| Crystal | Symmetry | Method | θD [K] |
|---|---|---|---|
| Sc3Zr2Bi3 | P63/mcm | ML-DFT-r2SCAN | 254 |
| hexagonal Pd₆AgHg₅ | P6₃/mmc, hexagonal | ML-DFT-r2SCAN | 193 |
| orthorhombic Sr₂Ir₂Ta | Cmce, orthorhombic | ML-DFT-r2SCAN | 192 |
| orthorhombic Sc₄CoNi₃Pd₅Au₃ | Pmmm, orthorhombic | ML-DFT-r2SCAN | 344 |